Output of a DFT surrogate for real and hypothetical materials (not calculations):

When Yb$_{3}$Zr$_{6}$AsPd$_{5}$ [P1] is calculated with ML-DFT (r2SCAN), the shear modulus μ is 33.9 GPa.

When CrO$_{3}$ [P2$_{1}$/c] is calculated with ML-DFT (r2SCAN), the shear modulus μ is 8.8 GPa.

We ran ML-DFT (r2SCAN) on Li$_{7}$CrN$_{4}$ [I4/mcm] and found that its shear modulus μ is 64 GPa.

We ran ML-DFT (r2SCAN) on Sr₁₆Ti₆IrNbO₃₂ [P-1, #2] and found that its shear modulus μ is 79 GPa.

We ran ML-r²SCAN+rVV10 on AcHg$_{2}$Ge$_{2}$Te$_{5}$S [P4/mbm] and found that its shear modulus μ is 15.8 GPa.

When Pb$_{3}$Bi$_{3}$InTe$_{8}$ [P-3m1] is calculated with ML-DFT (r2SCAN), the shear modulus μ is 18.4 GPa.

When Au$_{3}$IrRh$_{2}$ [P3m1] is calculated with ML-DFT (r2SCAN), the shear modulus μ is 54 GPa.

When Na$_{2}$La$_{7}$MgTaOs$_{2}$ [I-4m2] is calculated with ML-r²SCAN+rVV10, the shear modulus μ is 13.3 GPa.

We ran ML-DFT (r2SCAN) on Mg6Ag3Te8Pd3Au [P4/nmm] and found that its shear modulus μ is 22.2 GPa.

When Hf$_{3}$Ru$_{4}$Al [R-3m] is calculated with ML-DFT (r2SCAN), the shear modulus μ is 102 GPa.

When LaGe$_{3}$Pd$_{4}$PtRh [C2/m] is calculated with ML-DFT (r2SCAN), the shear modulus μ is 47.8 GPa.

When NaAlSi2N4 [Pc] is calculated with ML-DFT (r2SCAN), the shear modulus μ is 123 GPa.

When Ta2NiP [P21/m] is calculated with ML-DFT (r2SCAN), the shear modulus μ is 126 GPa.

We ran ML-DFT (PBEsol) on Dy3MgThSe7 [Cm] and found that its shear modulus μ is 31.9 GPa.

We ran ML-DFT (r2SCAN) on ZrPtGe$_{3}$ [P2/m] and found that its shear modulus μ is 57 GPa.

We ran ML-r²SCAN+rVV10 on Ba2SrCeAlS6 [C2/m] and found that its shear modulus μ is 24.7 GPa.

We ran ML-DFT (r2SCAN) on NaNi$_{2}$Te$_{3}$ [P6$_{3}$/mmc] and found that its shear modulus μ is 17.1 GPa.

We ran ML-DFT (r2SCAN) on Sr$_{2}$NiZn$_{3}$Mg$_{4}$ [P-4m2] and found that its shear modulus μ is 14.5 GPa.

When CaSiH [R-3m] is calculated with ML-DFT (r2SCAN), the shear modulus μ is 42.0 GPa.

We ran ML-DFT (r2SCAN) on TaMo$_{4}$C [P4/nmm] and found that its shear modulus μ is 132 GPa.

When Sr$_{3}$Pt$_{2}$Zn [Pnma] is calculated with ML-DFT (r2SCAN), the shear modulus μ is 19.3 GPa.

We ran ML-DFT (r2SCAN) on Y$_{6}$In$_{2}$PdRh$_{6}$ [P-4m2] and found that its shear modulus μ is 31.8 GPa.

We ran ML-DFT (r2SCAN) on LaZnAl$_{3}$As$_{4}$O [P3m1] and found that its shear modulus μ is 44.8 GPa.

When Au$_{2}$Zn [Cmcm] is calculated with ML-r²SCAN+rVV10, the shear modulus μ is 27.0 GPa.